Estimates from a network trained on simulations for materials that may not exist (not simulated directly)

formula; space group; theory; predicted energy gap [eV]
La2ScPd4Al3; P-4m2; ML-HSE06; 0.0
monoclinic CoGe4Hf4; C2/m, #12; ML-HSE06; 0.0